Machine-learning estimates, not calculations

- h-BN, complex of nitrogen-site fluorine and a nitrogen antisite on the boron site: ML-predicted HSE06 (remark: shallow levels aren't counted) (0/+) CTL above the VBM 3.07 eV
- monoclinic ZrO2, complex of zirconium-site barium and oxygen-site phosphorus: ML-predicted HSE06 pair binding energy (Fermi level at the host's own trapped hole's level, > 0 is attractive) 0.54 eV
- β-Ga2O3 (C2/m), complex of gallium-site phosphorus and gallium-site tin: ML-estimated HSE06 pair binding energy (neutral pair from neutral constituents, > 0 is attractive) 0.24 eV
- α-quartz SiO2, complex of oxygen-site fluorine and copper in an interstitial position: ML-HSE06 pair binding energy (Fermi energy at the conduction band edge, > 0 is attractive) 0.07 eV
- rutile SnO2, complex of oxygen-site nitrogen and tin-site silicon: estimated HSE06 pair binding energy ((N_O–Si_Sn)^•• formed from N_O^•• + Si_Sn^×, > 0 is attractive) 1.32 eV
- zinc-blende Si0.5Ge0.5, complex of germanium-site phosphorus and a germanium interstitial, chemically ordered alloy: ML-HSE06 pair binding energy (neutral pair from neutral constituents, > 0 is attractive) 0.75 eV
- cubic Y2O3 (Ia-3), Na on Y's site next to interstitial Cl: estimated HSE06 (remark: shallow levels aren't counted) (−/0) CTL below the CBM 4.4 eV
- monoclinic HfO2, complex of hafnium-site lithium and hafnium-site tin: surrogate HSE06 (remark: shallow levels aren't counted) (−/0) CTL above the VBM 1.1 eV
- 4H-SiC (P63mc), Pd on C's site next to Pd on C's site: ML-HSE06 (remark: shallow levels aren't counted) (+/2+) CTL above the VBM 0.87 eV
- wurtzite GaN (P63mc), complex of nitrogen-site chlorine and gallium-site zinc: ML-estimated HSE06 pair binding energy ((Cl_N–Zn_Ga)^• formed from Cl_N^•• + Zn_Ga′, > 0 is attractive) 1.54 eV
- Si (Fd-3m), vacancy-mediated tin diffusion on the silicon sublattice, diamond-cubic, q=-2: estimated r2SCAN migration barrier 1.57 eV
- ordered Hf0.5Zr0.5O2 (Pc), complex of a zirconium antisite on the oxygen site and a zirconium vacancy defect, chemically ordered alloy: estimated HSE06 (remark: shallow levels aren't counted) (3−/2−) CTL above the VBM 4.67 eV
- bixbyite In2O3 (Ia-3), complex of indium-site beryllium and an oxygen vacancy defect: ML-estimated HSE06 pair binding energy ((Be_In–Vac_O)^• formed from Be_In′ + Vac_O^••, > 0 is attractive) 1.74 eV
- MgO (Fm-3m), complex of magnesium-site gallium and nitrogen in an interstitial position: surrogate HSE06 pair binding energy ((Ga_Mg–N_i)^× formed from Ga_Mg^• + N_i′, > 0 is attractive) 0.87 eV
- CuAu-I ordered In0.5Ga0.5As (P-4m2), complex of arsenic-site selenium and chromium in an interstitial position, chemically ordered alloy: ML-estimated HSE06 pair binding energy ((Se_As–Cr_i)^× formed from Se_As^• + Cr_i^• + 2 e⁻, > 0 is attractive) -0.09 eV
- GeO2 (P42/mnm), interstitial cobalt diffusion, rutile, q=+2: estimated r2SCAN migration barrier 0.48 eV
- zinc-blende GaSb (F-43m), Ca on Ga's site next to Sc on Ga's site: ML-predicted HSE06 pair binding energy (neutral pair from neutral constituents, > 0 is attractive) -0.03 eV